A fitted model's guesses for possibly hypothetical materials (not calculations).

Calculations on In0.1875Ga0.8125As0.9375Sb0.0625/In0.1875Al0.0625Ga0.75As on In0.375Al0.625As(001) with ML-HSE06 + spin-orbit coupling (remark: this method failed a lab check) yield a hole barrier from the first layer into the second of 0.09 eV.

Calculations on monoclinic Al8IrO13 (Pm) with ML-r²SCAN+rVV10 yield a formation energy of -2.99 eV/atom.

Calculations on a film of Mg(0001) on SrF2(111) (fluorite structure) with ML-r²SCAN+rVV10 with HSE06 band edges yield an electron barrier of 2.14 eV.

With ML-r²SCAN+rVV10, we obtain for triclinic Cs2AgBi3Te4O2 (P-1) an estimated band gap of 1.00 eV.

Calculations on tetragonal Mg3MnS4(102) surface (I-42m) with ML-r²SCAN+rVV10 yield an ionization potential of 6.10 eV.

With ML-hybrid DFT (HSE06), we obtain for tetragonal Ba3ZrS5 (I4/mcm) an estimated band gap of 2.33 eV.

With ML-DFT (r2SCAN), we obtain for amorphous Si52Mg22Ta14Al12 oxide (remark: a learned potential made the glass) a formation energy of -2.94 eV/atom.

Calculations on cubic AlMn3 (Pm-3m) with ML-PBEsol + spin-orbit coupling yield a resistivity at 300 K of 52 μΩ cm.

With an ML model of a learned potential, we obtain for amorphous Ga88V12 oxide a density of 4.27 g/cm³.

Calculations on amorphous Sc–Mg–O (37.1 at.% Sc, 3.7 at.% Mg and 59.3 at.% O) with ML-r²SCAN+rVV10 (remark: a learned potential made the glass) yield a formation energy of -3.70 eV/atom.

With ML-DFT (r2SCAN), we obtain for tetragonal LaAl2Ge2(101) surface (I4/mmm) a surface energy of 0.77 J/m2.

With ML-DFT (r2SCAN), we obtain for amorphous SiO2/HfO2 with an oxide layer of Ta, at 10.9×10¹⁴ cations/cm² (remark: a learned potential made the glass; this method failed a lab check; the HfO2 is largely crystalline) a threshold shift of -0.220 V.

With ML-r²SCAN, quasi-harmonic to first order, we obtain for Ta2MoO8 (Pba2) a mean linear thermal expansion at 300 K by r2SCAN of 2.5 10⁻⁶/K.

Calculations on the interface of InAs with Ga0.625In0.375As (substrate: GaAs(001)) with ML-HSE06 + spin-orbit coupling (remark: this method failed a lab check) yield a hole barrier from the first layer into the second of 0.20 eV.

With ML-DFT (r2SCAN), we obtain for monoclinic C5H11KO8S(100) surface (P21) (from the bulk band edges) an ionization potential of 6.29 eV.

With ML-r²SCAN with HSE06 band edges, we obtain for ZrBi on Si(001) (remark: this method failed a lab check) an electron barrier of 0.24 eV.

Calculations on monoclinic Co2GaVO6 (P2) with ML-hybrid DFT (HSE06) yield a formation energy of -1.86 eV/atom.

With ML-r²SCAN+rVV10, we obtain for trigonal Si9Ge2Mo3Se18S14 (P3m1) (at 300 kelvin) an isotopically pure lattice thermal conductivity of 5.5 W/(m K).

Calculations on the interface of Pb0.5Ca0.5SnO3 with LaSc0.5Al0.5O3 (substrate: Sr0.5Pb0.5SnO3(001)) with an ML model of a dielectric-dependent hybrid + spin-orbit coupling (remark: this method failed a lab check) yield a hole barrier from the first layer into the second of 0.66 eV.

With ML-DFT (r2SCAN), we obtain for Tl in hcp Co at 550 K a free energy of segregation to grain boundaries of -0.83 eV.

Calculations on orthorhombic Li5Cd4SnSb3 (P212121) with ML-DFT (r2SCAN) yield an electron effective mass of 0.230 m_e.

Calculations on HfPt6In (P4/mmm) with ML-DFT (r2SCAN) yield a plasma frequency of 3.61 eV.

Calculations on amorphous GeAsTeSe (atomic ratio Ge:As:Te:Se = 18:10:51:21) with an ML model of a learned potential yield a density of 4.97 g/cm³.

Calculations on a ScB2(0001) (P6/mmm)/BaSb2O6(10-11) (P-31m) stack with ML-r²SCAN+rVV10 with HSE06 band edges (remark: this method failed a lab check) yield an electron barrier of 0.30 eV.